| crystal | symmetry | system | theory | VBM depth below vacuum [eV] |
|---|---|---|---|---|
| triclinic Cr₂Tl₂Ge₂Te₃Se₂S₃ | P1̄ | (121̄) face, from the bulk band edges | ML-r2SCAN+rVV10 | 5.18 |
| NaBa3RuS6 | R-3c | (10-14) surface, from the bulk band edges | ML-HSE06 | 4.68 |
| orthorhombic Mg₂GeS₄ | Pnma | (010) face, from the bulk band edges | ML-HSE06 | 7.03 |
| Ca4BiSbO | I4mm | (110) surface, from the bulk band edges | ML-HSE06 | 2.73 |
| CuMg2Nb2O8 | P21/c | (10-1) surface, from the bulk band edges | ML-HSE06 | 8.07 |
| cubic GaP | F4̄3m | (110) face, from the bulk band edges | ML-r²SCAN | 5.49 |
| orthorhombic TlHCO₂ | Pnna | (101) face, from the bulk band edges | ML-HSE06 | 6.30 |
| monoclinic NaBC₆H₃F₅ | P2₁ | (001) face, from the bulk band edges | ML-HSE06 | 7.14 |
| monoclinic Bi₂SeS₂ | P2₁/c | (100) face, from the bulk band edges | ML-r2SCAN+rVV10 | 5.59 |
| BaB2O4 | Pbcn | (100) surface, from the bulk band edges | ML-HSE06 | 6.58 |
| trigonal Ca₁₀As₆O₂₄S | P3̄ | (0001) face, from the bulk band edges | ML-r²SCAN | 5.28 |
| SiCrO3 | Pnma | (001) surface, from the bulk band edges | ML-r2SCAN+U | 5.25 |
| EuBi2O4Br | P4/mmm | (102) surface, from the bulk band edges | ML-r²SCAN | 5.69 |
| orthorhombic VHfAlO₆ | Pnc2 | (012) face, from the bulk band edges | ML-HSE06 | 8.62 |
| orthorhombic AlNa₂KO₃ | Pnma | (121) face, from the bulk band edges | ML-r2SCAN+U | 4.15 |
| orthorhombic MoV₂O₈ | Cmm2 | (110) face, from the bulk band edges | ML-r2SCAN+rVV10 | 7.99 |
| trigonal Zn₇RaO₈ | P3m1 | (101̄1) face, from the bulk band edges | ML-HSE06 | 5.63 |
| tetragonal GaFeMgO₄ | P4₁22 | (210) face, from the bulk band edges | ML-HSE06 | 7.20 |
| rhombohedral Sb₂Te₂Se | R3̄m | (0001) face, from the bulk band edges | ML-r2SCAN+rVV10 | 4.61 |
| monoclinic SnAgPO₅ | C2/c | (112̄) face, from the bulk band edges | ML-HSE06 | 7.60 |
| tetragonal PtNa₂Cl₄ | P4/mmm | (110) face, from the bulk band edges | ML-HSE06 | 5.69 |
| monoclinic Y₂Ge₂SiO₉ | C2/m | (100) face, from the bulk band edges | ML-r²SCAN | 7.45 |
| monoclinic SnO₂ | C2/c | (201̄) face, from the bulk band edges | ML-r²SCAN | 8.56 |
| monoclinic Al₃TaZr₃O₁₃ | P2₁/c | (101̄) face, from the bulk band edges | ML-r²SCAN | 7.37 |
| tetragonal Au₂RbPO₄ | I4̄2d | (102) face, from the bulk band edges | ML-r²SCAN | 5.46 |
| WS2 | P-6m2 | (10-10) surface, from the bulk band edges | ML-r2SCAN+rVV10 | 5.26 |
| C10H12NiN4O4 | P21/c | (110) surface, from the bulk band edges | ML-HSE06 | 6.30 |
| monoclinic BaSb₂O₄ | C2/m | (201) face, from the bulk band edges | ML-r2SCAN+rVV10 | 5.27 |
| monoclinic Cr₅AgO₈ | P2₁/m | (001) face, from the bulk band edges | ML-r²SCAN | 4.60 |
| orthorhombic SnZnCaO₄ | Imma | (001) face, from the bulk band edges | ML-HSE06 | 6.44 |
| triclinic SnZrAg₂F₈ | P1̄ | (010) face, from the bulk band edges | ML-r²SCAN | 5.80 |
| CuFeO2 | Pna21 | (100) surface, from the bulk band edges | ML-r²SCAN | 5.04 |